Estimates for ideal, clean interfaces

Calculations on I4/mcm Hf₂Ge(112) with a Pm3̄m NbIr₃(100) overlayer with ML-r2SCAN+rVV10 yield a separation work of 4.96 J/m^2.
Calculations on P6/mmm SrPd₅(112̄1) with a P6₃/mmc Nb₂GaC(0001) overlayer with ML-r2SCAN+rVV10 yield a separation work of 4.51 J/m^2.
Calculations on Pnma MoGe2(100) on Fm-3m HoTe(100) with ML-r2SCAN+rVV10 yield a separation work of 1.59 J/m^2.
With ML-r2SCAN+rVV10, we obtain for P6₃/mmc InSe(0001) with a R3̄m CsICl₂(112̄0) overlayer a separation work of 0.19 J/m^2.
Calculations on Fm-3m Ag(100) on I4/mmm NbGa3(101) with ML-r2SCAN+rVV10 yield a separation work of 2.18 J/m^2.
Calculations on P3̄m1 BaMg₂As₂(101̄1) with a R3̄m RbHoSe₂(101̄4) overlayer with ML-r2SCAN+rVV10 yield a separation work of 0.66 J/m^2.
With ML-r2SCAN+rVV10, we obtain for P6/mmm NbAu₂(101̄0) with a Fm3̄m Al(100) overlayer a separation work of 3.96 J/m^2.
With ML-r2SCAN+rVV10, we obtain for P3̄m1 CaMg₂Sb₂(0001) with a P6₃mc InN(0001)A overlayer a separation work of 2.1 J/m^2.
Calculations on R3̄m LaCuO₂(011̄2) with a Fm3̄m Pt(100) overlayer with ML-r2SCAN+rVV10 (remark: this method failed a lab check: work of separation) yield a separation work of 1.63 J/m^2.
With ML-r2SCAN+rVV10, we obtain for I4̄2d CuInS₂(110) with an Im3̄m Mo(110) overlayer (remark: this method failed a lab check: work of separation) a separation work of 2.6 J/m^2.
Calculations on Pca2₁ HfO₂(100) with a P6₃mc ZnO(101̄0) overlayer with ML-r2SCAN+rVV10 yield a separation work of 1.76 J/m^2.
Calculations on Fd-3m YNi2(111) on Pm-3m YAg(111) with ML-r2SCAN+rVV10 yield a separation work of 3.27 J/m^2.
Calculations on P4/mmm NbIr(110) on R-3m MgB9N(0001) with ML-r2SCAN+rVV10 (remark: this method failed a lab check: work of separation) yield a separation work of 4.31 J/m^2.
With ML-r2SCAN+rVV10, we obtain for Fm3̄m LaH₂(110) with a Fm3̄m Ag(111) overlayer a separation work of 1.37 J/m^2.
With ML-r2SCAN+rVV10, we obtain for P4/nmm BiOI(001) with a P4̄3m Cu₃VSe₄(100) overlayer a separation work of 0.52 J/m^2.
With ML-r2SCAN+rVV10, we obtain for F4̄3m BeS(110) with a Pnma SrGd₂O₄(001) overlayer a separation work of 1.16 J/m^2.
Calculations on Immm Li₂PdO₂(001) with a P6₃/mmc BaAgP(0001) overlayer with ML-r2SCAN+rVV10 yield a separation work of 0.75 J/m^2.
With ML-r2SCAN+rVV10, we obtain for R3̄c GaF₃(011̄2) with a Pm3̄m HoRh(110) overlayer (remark: this method failed a lab check: work of separation) a separation work of 1.93 J/m^2.
With ML-r2SCAN+rVV10, we obtain for P21/m ZrTe3(001) on R-3m BaGeF6(01-12) (remark: this method failed a lab check: work of separation) a separation work of 0.28 J/m^2.
With ML-r2SCAN+rVV10, we obtain for I41md TaAs(101) on Pm-3n V3Ge(111) a separation work of 3.89 J/m^2.
Calculations on Pnma LaYO₃(001) with a Fm3̄m Pb(111) overlayer with ML-r2SCAN+rVV10 (remark: this method failed a lab check: work of separation) yield a separation work of 0.75 J/m^2.
Calculations on P4/mbm Hf3Ge2(110) on I4/mcm Nb5Ge3(110) with ML-r2SCAN+rVV10 yield a separation work of 4.01 J/m^2.
Calculations on P2₁3 RuSi(100) with a F4̄3m InSb(110) overlayer with ML-r2SCAN+rVV10 yield a separation work of 1.67 J/m^2.
Calculations on Pt3Sn(111) on NaF(110) (rock salt structure) with ML-r2SCAN+rVV10 (remark: this method failed a lab check: a work of adhesion's change between two substrates) yield an ideal work of separation (W_sep) of 0.78 J/m^2.
Calculations on Fm3̄m ScSb(100) with a P6₃/mmc MnAs(101̄0) overlayer with ML-r2SCAN+rVV10 yield a separation work of 0.93 J/m^2.
With ML-r2SCAN+rVV10, we obtain for Fm-3m Pt(100) on P4/nmm LaCuOSe(101) (remark: this method failed a lab check: work of separation) a separation work of 1.95 J/m^2.
Calculations on P63/mmc Tc(10-10) on I23 Bi12SiO20(110) with ML-r2SCAN+rVV10 (remark: this method failed a lab check: work of separation) yield a separation work of 2.01 J/m^2.
Calculations on Pbcn FeAl₃Si₂(001) with a Pm3̄m ScPt₃(100) overlayer with ML-r2SCAN+rVV10 yield a separation work of 4.86 J/m^2.
Calculations on Mo(110) on top of WO₃(001) with ML-r2SCAN+rVV10 (remark: this method failed a lab check: a work of adhesion's change between two substrates) yield an ideal work of separation (W_sep) of 1.96 J/m^2.
Calculations on Im3̄m V(110) with a Pbam Y₄C₅(010) overlayer with ML-r2SCAN+rVV10 yield a separation work of 4.24 J/m^2.
Calculations on I4/mmm Li₂CN₂(101) with a C2/m CoGe(100) overlayer with ML-r2SCAN+rVV10 (remark: this method failed a lab check: work of separation) yield a separation work of 0.67 J/m^2.
Calculations on Pa3̄ PdSb₂(110) with a P4₂/mnm RuO₂(110) overlayer with ML-r2SCAN+rVV10 yield a separation work of 1.63 J/m^2.